monoclinic Na4ScNbO6 (sodium scandium niobium oxide) [C2, No. 5] by ML-DFT-PBEsol -> elastic modulus (E) 154 GPa
trigonal Ca2Tl4Bi3O15 (calcium thallium bismuth oxide) [P-3m1, No. 164] by ML-DFT (r2SCAN) -> elastic constant C44 49.5 GPa
tetragonal CaVF4 (calcium vanadium fluoride) [I41md, No. 109], at 300 K by ML-r2SCAN+U -> median phonon scattering time for heat-carrying modes 3.89 ps
rhombohedral Mn3ZrO8 (manganese zirconium oxide) [R-3m, No. 166], at 300 K by ML-r2SCAN+U+rVV10 -> median mean free path Λ of thermal energy carriers 75 nm
monoclinic Sr2TaN3 (strontium tantalum nitride) [C2/c, No. 15], point defect Mo_Ta, in the growth that favours it most by ML-r2SCAN with HSE06 band edges (remark: further charges may be stable) -> E_form at the VBM (q = -1) 3.45 eV
TiW2 [P63/mmc] by ML-DFT (r2SCAN) -> Debye temperature from the mean lattice vibrational frequency 341 K
orthorhombic Al2SnO4F2 [Pnma, No. 62] by ML-DFT (r2SCAN) -> elastic constant C33 232 GPa
monoclinic Ti2VZnSb4 (titanium vanadium zinc antimonide) [C2/m, No. 12] by ML-DFT (r2SCAN) -> imaginary part of the dielectric constant due to interband transitions at 1.25 eV 23.0
film of Fm-3m Li2O(111) on Fm-3m Cs2PtCl6(110), lattice match 2 by ML-r2SCAN+rVV10 -> interface dipole (ID) -1.03 eV
rhombohedral LaPdZnIn intermetallic [R3m, No. 160] by ML-DFT (r2SCAN) -> localised surface plasmon Q factor (−ε1/ε2) for 633 nm light 0.42
tetragonal CsRu2Si2 (cesium ruthenium silicide) [I4/mmm, No. 139] by ML-DFT (r2SCAN) -> √⟨v_F²⟩ 4.07 ×10⁵ m/s
monoclinic Zn4In7BiTe8SeS7 [C2, No. 5] by ML-r2SCAN+rVV10 and r2SCAN -> longitudinal e_max 0.27 C/m²